{"formula": "triclinic KTa(PO₄)₂", "sg": "P1̄, No. 2", "xc": "ML-r2SCAN shifted to the HSE06 gap", "index of refraction at 589 nm": 1.71}
{"formula": "monoclinic CsLiTlBr₃", "sg": "P2₁/m, No. 11", "xc": "ML-r2SCAN+rVV10 shifted to the HSE06 gap", "index of refraction at 589 nm": 1.86}
{"formula": "rhombohedral Cs₅Rb₅Ag₂As₄", "sg": "R3̄m, No. 166", "xc": "ML-r2SCAN+rVV10 shifted to the HSE06 gap", "index of refraction at 589 nm": 3.28}
{"formula": "monoclinic SrCa₅P₄", "sg": "C2/m, No. 12", "xc": "ML-r2SCAN+rVV10 shifted to the HSE06 gap", "index of refraction at 589 nm": 3.12}
{"formula": "orthorhombic NaKCdCl₄", "sg": "Imma, No. 74", "xc": "ML-r2SCAN+rVV10 shifted to the HSE06 gap", "index of refraction at 589 nm": 1.67}
{"formula": "triclinic C₁₂H₁₀N₄S₃", "sg": "P1̄, No. 2", "xc": "ML-r2SCAN+rVV10 shifted to the HSE06 gap", "index of refraction at 589 nm": 2.12}
{"formula": "cubic LiSrAs", "sg": "F4̄3m, No. 216", "xc": "ML-r2SCAN shifted to the HSE06 gap", "index of refraction at 589 nm": 3.07}
{"formula": "monoclinic Li₂Bi₂TeSe₂₇S₃", "sg": "Cm, No. 8", "xc": "ML-r2SCAN+rVV10 shifted to the HSE06 gap", "index of refraction at 589 nm": 3.94}
{"formula": "monoclinic Cs₂PuF₄Br₂", "sg": "C2/m, No. 12", "xc": "ML-r2SCAN+rVV10 shifted to the HSE06 gap", "index of refraction at 589 nm": 1.65}
{"formula": "monoclinic Li₄RhSnO₆", "sg": "C2, No. 5", "xc": "ML-r2SCAN shifted to the HSE06 gap", "index of refraction at 589 nm": 2.06}
{"formula": "rhombohedral Cs₂InY₃O₁₂", "sg": "R3̄m, No. 166", "xc": "ML-r2SCAN shifted to the HSE06 gap", "index of refraction at 589 nm": 1.81}
{"formula": "hexagonal BaMgOS", "sg": "P6₃mc, No. 186", "xc": "ML-r2SCAN shifted to the HSE06 gap", "index of refraction at 589 nm": 2.03}
{"formula": "orthorhombic GaYS₃", "sg": "Pnma, No. 62", "xc": "ML-r2SCAN shifted to the HSE06 gap", "index of refraction at 589 nm": 2.53}
{"formula": "tetragonal Ca₃Hf₂S₇", "sg": "I4/mmm, No. 139", "xc": "ML-r2SCAN shifted to the HSE06 gap", "index of refraction at 589 nm": 2.88}
{"formula": "triclinic FeGe(BO₃)₂", "sg": "P1̄, No. 2", "xc": "ML-r2SCAN+U shifted to the HSE06 gap", "index of refraction at 589 nm": 1.84}
{"formula": "orthorhombic Ca₃Al₃Ga₂HO₁₁", "sg": "Pnma, No. 62", "xc": "ML-r2SCAN shifted to the HSE06 gap", "index of refraction at 589 nm": 1.74}